# ML estimates for real and hypothetical materials (not simulated directly)

According to ML-GGA-PBEsol, YCuAl₄Ge₂ (R-3m, no. 166) has an intrinsic resistivity at 300 K of 16 uOhm cm.
At the ML-r²SCAN level, Sc₄TiN₅ (I4/mmm, no. 139) shows an intrinsic resistivity at 300 K of 31 uOhm cm.